Machine-learning estimates, not calculations

C interstitial migration in InP (F$\bar{4}$3m) (zinc-blende, q=+4) was studied in surrogate r²SCAN, where its migration barrier equals 1.72 eV.
Within ML-estimated HSE06, C on Al's site next to Sr on Al's site in alpha-Al2O3 (R-3c) (remark: shallow levels aren't counted) is found to have an ε(2-/-) − E$_{v}$ of 5.46 eV.
Within estimated HSE06, the O–Y complex ($\mathrm{O_{i}}$–$\mathrm{Y_{Al}}$) in wurtzite AlN is found to have a complex binding energy for neutral pair from neutral constituents (positive means attraction) of 0.57 eV.
Within ML-HSE06, W interstitial migration in C (Fd$\bar{3}$m) (diamond-cubic, q=+2) is found to have a migration barrier of 2.97 eV.